Neural-network predictions (not first-principles results).

Compound; Space group; Functional; Effective mass of electrons [m0]
HoSr2SbO6; Fm-3m; ML-r²SCAN; 0.38
Co6CrYBaO11; Pnma; ML-r2SCAN+U; 5.5
LaAlS3; Pnna; ML-r2SCAN, without spin-orbit coupling, over all directions; 0.89
Cs3Rb2KH6; C2/m; ML-r2SCAN+rVV10; 0.49
Li3Fr2H12N24; P2_1/c; ML-r²SCAN; 13.2
GaBa3Sb3; Cmce; ML-r2SCAN+rVV10; 0.53
TlBeH2O6; P-1; ML-r2SCAN+U; 1.82
SrAl2C2; Fddd; ML-r²SCAN; 0.39
RaIF; P4/nmm; ML-r2SCAN+rVV10; 0.45
V2In2O7; Cm; ML-r2SCAN+U+rVV10; 2.36
Zn3CdB6O13; R3m; ML-r2SCAN+U; 0.53
C13H12N2O2; Cc; ML-r2SCAN+rVV10; 6.5